Machine-learning estimates for real and hypothetical materials (not simulated directly)

When the (20-21) surface of hexagonal Al3RhMg2 [P63/mmc, #194] is calculated with ML-r2SCAN meta-GGA, the work function Φ is 3.99 eV.